According to ML-r²SCAN+rVV10, Ba and Pt on each other's sites in Ba2PtSe in P4/mmm (charge: 0) has an energy to exchange two nearby atoms of 4.75 eV. At the ML-r2SCAN meta-GGA level, neutral V(Ba) in Ba2O7Sb2 in Cmcm (barium-rich environment) shows a formation energy of 10.09 eV.